Neural-network predictions for known or invented materials:

NiAu2Bi3 [C2/c, no. 15]
functional: ML-r2SCAN+rVV10
calculated density: 13.0 g/cm^3

Li3Co2PdO6 [C2/m, no. 12]
functional: ML-r2SCAN+U
calculated density: 5.41 g/cm^3